Estimated by a model fitted to DFT

- m-HfO2, B atom occupying a Hf site paired with Si at a Hf site: estimated HSE06 (remark: shallow levels aren't counted) (+2/+1) level measured from the valence band maximum 0.5 eV
- silicon, first-neighbour pair formed by a single Ag atom replacing Si and the O interstitial: ML-HSE06 (remark: shallow levels aren't counted) transition level above valence band (+1/0) 0.3 eV
- 4H-SiC, gallium replacing a silicon atom paired with magnesium in place of one carbon atom: ML-predicted HSE06 (remark: shallow levels aren't counted) +2/+1 level, VBM-referenced 0.45 eV
- wurtzite AlN, single Nb atom replacing Al and Li on the Al sublattice on neighbouring sites: estimated HSE06 (remark: shallow levels aren't counted) position of the +2/+1 level above the VBM 0.19 eV